Estimated by a model fitted to DFT

| Formula | Space group | System | Theory | Remark | Result |
|---|---|---|---|---|---|
| 4H-SiC | P63mc, #186 | Pd_C-C_Si | ML-predicted HSE06 | - | binding energy Eb (> 0 is attractive) for neutral pair from neutral constituents 2.28 eV |
| monoclinic HfO2 | - | O_i-B_Hf | ML-estimated HSE06 | shallow levels aren't counted | (2+/+) CTL above the VBM 0.55 eV |